Values estimated by a neural network for known or invented materials:

Q: What does ML-r2SCAN give for Ru deposited on BAs(110)?
A: The interface energy is 1.54 J/m2.